| Compound | Space group | Method | Result |
|---|---|---|---|
| BaMgN2Sr | #198 | ML-r2SCAN+rVV10 and r2SCAN | highest longitudinal piezoelectric constant e 0.62 C/m² |
| Ge5Na2PaSe7 | #160 | ML-r2SCAN+rVV10 | predicted aV (lowest direct gap) 0.40 eV |
| Au2Ca5La5NiPt2Rh | #2 | ML-r²SCAN | reflectivity for light of wavelength 450 nm 42.3 % |
| Ca2ScPaTe6 | R3 | ML-r2SCAN+rVV10 shifted to the HSE06 gap | predicted absorption edge offset above Eg 0.128 eV |